ML-r²SCAN predicts that amorphous Si₂₅.₇Sc₉.₁Y₄.₇O₃₆.₉N₂₃.₆ (remark: a learned potential made the glass) has a formation energy of -2.4 eV/atom.
ML-r²SCAN+rVV10 gives CuScSe2 (space group P3m1) a hole mass of 0.6 m_e.
ML-r²SCAN+rVV10 with HSE06 band edges gives MgO(100) grown on CaCO3(0001) a valence offset (film less substrate) of 0.9 eV.
an ML model of a dielectric-dependent hybrid + spin-orbit coupling gives the β-Ga1.75In0.25O3/β-Al1.25In0.5Ga0.25O3 interface on β-AlGaO3(010) (remark: this method failed a lab check) a hole barrier from the first layer into the second of 0.1 eV.
ML-HSE predicts that ordered GaSe0.75S0.25 (space group Cm) has a predicted band gap of 2.1 eV.
ML-r²SCAN gives Cd solute in hcp Co at 850 K a free energy of segregation to grain boundaries of -0.6 eV.
ML-r²SCAN+rVV10 with HSE06 band edges predicts that YNiSb(110) contacted by Sn(110) (remark: this method failed a lab check) has an electron barrier of 0.2 eV.
ML-r²SCAN predicts that Zn in contact with In2AsP(110) has an interface energy of 0.6 J/m².
ML-HSE06 + spin-orbit coupling gives the InP0.5625As0.4375/Al0.1875In0.8125P interface on AlAs0.625Sb0.375(001) (remark: this method failed a lab check) a hole barrier from the first layer into the second of 0.4 eV.
an ML model of the study of a defect (r²SCAN, against HSE06's band edges) predicts that interstitial H (H_i) in Ga2Sr3O6 (space group I4/mmm) (remark: further charges may be stable) has a defect's formation energy in mid-gap, under the growth that favours it of 0.5 eV.
ML-r²SCAN+rVV10 gives Ba5O4 (space group C2/m) a predicted band gap of 0.0 eV.
ML-r²SCAN gives C2AS (Ca2Al2SiO7) (space group P2_1) (T = 300 K) an isotopically pure lattice thermal conductivity of 2.2 W/(m K).
ML-r²SCAN predicts that ZrAuS4 (space group P2/m) has a hole mass of 0.9 m_e.
ML-r²SCAN+rVV10 on a learned potential's paths gives Br diffusion via vacancies in FeY7Br12 (space group P-1) (ion charge: 1, path: the easiest) a migration barrier of 1.0 eV.
ML-r²SCAN with HSE06's shift predicts that amorphous hafnium lutetium oxynitride (Hf0.73Lu0.27O1.499N0.244) (remark: a learned potential made the glass; this method failed a lab check) has a predicted Tauc gap of 4.2 eV.
ML-r²SCAN+U+rVV10 predicts that MoRbBr6 (space group C2/c) has a mean electron effective mass of 1.5 electron masses.